| Compound | Space group | Theory | Result |
|---|---|---|---|
| triclinic In2Be11Si11P24 | P1 | ML-GW (G₀W₀@r2SCAN) | predicted band gap 2.10 eV |
| monoclinic RaP3 | P2_1/c | ML-r2SCAN+rVV10 | mean electron mass 0.58 m_e |
| monoclinic YAsP4 | P2_1/m | ML-HSE06 | predicted band gap 0.71 eV |
| (001)-oriented monoclinic Al7Zn2Rh2 surface | C2/m | ML-r2SCAN | surface energy 1.27 J/m2 |